Neural-network predictions for possibly hypothetical materials:

| Crystal | Symmetry | System | Functional | Remark | Result |
|---|---|---|---|---|---|
| SiO₂ | P3₂21, trigonal | substitutional C on the O site | ML-PBE0 | further charges may be stable | transition level above valence band (0/-1) 5.8 eV |
| La₂O₂S | Pnnm, orthorhombic | neutral missing S atom, μ_S at the S-rich limit | ML-r²SCAN | - | formation energy 5.3 eV |
| amorphous Ga₀.₆Ta₀.₄O₁.₃₈N₀.₃₅/GaN | - | - | ML-r2SCAN with hybrid band edges | a learned potential made the glass; this method failed a lab check | electron barrier 1.2 eV |
| stannite-type Cu₂ZnSiSe₄ | - | - | ML-r²SCAN | without LO-TO splitting | highest zone-center phonon 406 cm-1 |
| CaCu₂O₄ | C2/c, monoclinic | - | ML-r2SCAN+U | without LO-TO splitting | highest zone-center phonon 683 cm-1 |
| SrMg₂As₂ | P-3m1, trigonal | missing Sr atom, under the most favorable growth conditions for the defect | ML-r2SCAN+rVV10 with HSE06 band edges | further charges may be stable | formation energy with Fermi level in mid gap 1.2 eV |
| Pnnm Ti2Se(100) on F-43m CdS(110) | - | - | ML-r2SCAN+rVV10 | this method failed a lab check | work of separation 1.9 J/m² |
| KAlP₄O₁₂ | C2/m, monoclinic | - | ML-r²SCAN | - | hole mass 7 m_e |
| BaCeCuSe₂S | Cmcm, orthorhombic | - | ML-r2SCAN+rVV10 | - | electron effective mass 0.7 m_e |
| Pd₅Cu₂Sb | I4/mmm, tetragonal | (100) facet | ML-r²SCAN | - | surface energy 1.5 J/m2 |
| rhombohedral ZnTiO₃(0001) on tetragonal Ba₄As₂O(101) | - | - | ML-r2SCAN+rVV10 | this method failed a lab check | work of separation 1.5 J/m² |
| glassy Ti–Te–O (23.7 at.% Ti, 9.7 at.% Te and 66.7 at.% O) | - | - | ML-r2SCAN with HSE06's shift | a learned potential made the glass; this method failed a lab check | estimated Tauc gap 3.7 eV |
| TlVCl2F2 | Cmmm | - | ML-r2SCAN+U | - | hole mass 3 m_e |
| LiNbO3-type MgSnO₃ | - | substitutional Li on the Mg site | ML-r2SCAN with HSE06 band edges | further charges may be stable | transition level above valence band (+1/0) 0.6 eV |
| Ba(IO₃)₂ | Fdd2, orthorhombic | (100) facet | ML-r²SCAN | - | surface energy 0.4 J/m2 |
| Ba₂SrO₃ | Immm, orthorhombic | - | ML-r2SCANh | - | static dielectric constant 39 |
| single-layer HfS₂ on an Al(100) electrode | - | - | ML-r2SCAN+rVV10 | - | unrelaxed work of separation 0.4 J/m² |
| glassy Si–Ca–Zn–B–O (23.5 at.% Si, 5.6 at.% Ca, 4.5 at.% Zn, 3.7 at.% B and 62.7 at.% O) | - | - | ML-r2SCAN+rVV10 | a learned potential made the glass | formation energy -2.9 eV/atom |
| CoMo2SeS3 | P-1 | (02-1) surface | ML-r2SCAN+D4 | - | work function 5.0 eV |
| CsPb2I5 | I4/mcm | - | ML-r2SCAN and r2SCAN+rVV10 | - | electronic permittivity 5.6 |
| Pm-3m SrTiO3(100) on I41/a BaCdF4(001) | - | - | ML-r2SCAN+rVV10 with HSE06 band edges | - | valence offset (film less substrate) 2.4 eV |
| Be(0001) bonded to Sr-terminated SrZrO₃(010) (orthorhombic perovskite type) | - | - | ML-r2SCAN+rVV10 with HSE06 band edges | - | electron barrier 2.1 eV |
| Fe₂CoIr | I4/mmm, tetragonal | - | ML-r²SCAN | - | shear modulus 89 GPa |
| AlAs(001)–LuSi interface | - | - | ML-r²SCAN | - | interface energy 0.1 J/m² |